Estimates for ideal, clean interfaces

With ML-estimated r2SCAN+rVV10, we obtain for orthorhombic SrHfO3(001) with a monoclinic As2S3(010) overlayer a work of separation (WoS) of 0.59 J m⁻².
Calculations on CuAu-type NbIr(101) with an AlB2-type YbSi2(11-20) overlayer with ML-estimated r2SCAN+rVV10 yield a work of separation (WoS) of 3.04 J m⁻².
With ML-estimated r2SCAN+rVV10, we obtain for tetragonal Sr4P2O(110) with a cubic Ni3Ge(111) overlayer (remark: this method failed a lab check: work of separation) a work of separation (WoS) of 0.9 J m⁻².
With ML-estimated r2SCAN+rVV10, we obtain for orthorhombic GeF2(011) with a fcc Cu(111) overlayer (remark: this method failed a lab check: work of separation) a work of separation (WoS) of 0.57 J m⁻².
Calculations on I4/mmm TaNi2(001) on Pm-3m CoGa(110) with ML-estimated r2SCAN+rVV10 yield a work of separation (WoS) of 3.78 J m⁻².
Calculations on Sr(111) on RuSi(110) (caesium chloride structure) with ML-estimated r2SCAN+rVV10 (remark: this method has passed no lab check, and failed one on pairs that react) yield an interfacial cleavage energy of 1.92 J m⁻².
With ML-estimated r2SCAN+rVV10, we obtain for P6/mmm MgB2(0001) on R-3m TlBiTe2(0001) (remark: this method failed a lab check: work of separation) a work of separation (WoS) of 0.7 J m⁻².
Calculations on trigonal HfTe2(0001) with a CaF2-type NiSi2(110) overlayer with ML-estimated r2SCAN+rVV10 yield a work of separation (WoS) of 0.39 J m⁻².
With ML-estimated r2SCAN+rVV10, we obtain for Pt(111) on GaN(11−20) (wurtzite structure) (remark: this method failed its lab check) an interfacial cleavage energy of 2.26 J m⁻².
Calculations on cubic PtP2(110) with an orthorhombic Sb2Se3(100) overlayer with ML-estimated r2SCAN+rVV10 yield a work of separation (WoS) of 0.86 J m⁻².
Calculations on P63/mmc Re(0001) on Fm-3m BaO(100) with ML-estimated r2SCAN+rVV10 (remark: this method failed a lab check: work of separation) yield a work of separation (WoS) of 1.08 J m⁻².
With ML-estimated r2SCAN+rVV10, we obtain for hexagonal Li3As(0001) with a tetragonal Mo2N(100) overlayer (remark: this method failed a lab check: work of separation) a work of separation (WoS) of 1.35 J m⁻².
With ML-estimated r2SCAN+rVV10, we obtain for tetragonal CuGaS2(110) with a cubic CsHgF3(110) overlayer a work of separation (WoS) of 0.92 J m⁻².
With ML-estimated r2SCAN+rVV10, we obtain for CuZn(110) on CaTiO3(001) (orthorhombic perovskite structure) (remark: this method failed a lab check: a work of adhesion's change between two substrates) an interfacial cleavage energy of 0.87 J m⁻².
With ML-estimated r2SCAN+rVV10, we obtain for tetragonal MoO2(100) with a hexagonal HfB2(0001) overlayer a work of separation (WoS) of 4.02 J m⁻².
With ML-estimated r2SCAN+rVV10, we obtain for I41/amd YSi2(001) on Fm-3m Co2MnGe(110) a work of separation (WoS) of 3.34 J m⁻².